Estimates, from a fitted model

For each compound: ML-estimated compression modulus [GPa]; ML-estimated melting temperature T_m [K]
Rh2In: 180 1645
PrYAs2: 78 2420
Si4Er2GeN6: 140 1875
KTm5: 26 1220
BaSi2Ga2: 59 1207
CeIn5Au: 68 1100
Fe2HfSn4Ni: 110 1300
YTbGe2: 80 1945